formula; symmetry; functional; modulus of rigidity (G) [GPa]
titanium tin oxide (TiSnO4); Pbcn; ML-r2SCAN; 102
Rh12MoCu6Mg2Sr3; P-6m2; ML-r2SCAN; 55